ML-DFT (r2SCAN) predicts that Sr$_3$In [P6$_3$/m] has a lowest plasma frequency of 1.18 eV.

ML-DFT (r2SCAN) predicts that Rb$_2$Ba$_4$O [P2$_1$/m] has a states at Fermi level of 0.65 per eV per atom.

ML-r²SCAN+rVV10 shifted to the HSE06 gap predicts that Au$_2$CuVSe$_4$ [P$\bar{4}$2m] has an estimated onset above band gap of 0.439 eV.

ML-r²SCAN+rVV10 shifted to the HSE06 gap gives Mg$_9$Sc$_2$Ga$_2$Se$_{11}$S$_4$ [P1] an efficiency of an ideal solar cell 0.5 μm thick by direct absorption of 2.3 %.

ML-DFT (r2SCAN) gives CaMgAuSi$_2$ [I$\bar{4}$m2] an estimated band gap with spin-orbit coupling of 0.00 eV.

ML-DFT (r2SCAN) predicts that a neutral Fe vacancy (V$_{Fe}$) in Fe$_5$Ga$_2$In [I4/mmm] has a change of the net moment by a vacancy of -1.744 μB.

ML-r²SCAN+rVV10 predicts that Bi4SbTe8 [R-3m] has an interband ε2 (3 eV) of 20.0.

ML-r²SCAN+SOC predicts that Mn$_2$Al$_3$Ga$_2$Cu$_3$O$_{10}$ [R$\bar{3}$m] has a r2SCAN gap with the coupling of 1.58 eV.

ML-r²SCAN+rVV10 gives K$_4$LaBiTe$_8$Pt$_7$ [P2$_1$/c] (T = 300 K) a lattice thermal conductivity in 100 nm grains of 0.53 W/(m K).

ML-DFT (r2SCAN) gives Al2CuLaMgScZn [P-1] an absorption of a small sphere in water (400 to 700 nm) of 15.5 μm²/μm³.

ML-DFT (r2SCAN) gives RhAuSn$_2$ [P$\bar{3}$m1] an interband ε2 (2 eV) of 16.5.

ML-DFT (r2SCAN) gives LaY$_5$Ru$_6$ [Immm] a width of hyperbolic range of 0.000 eV.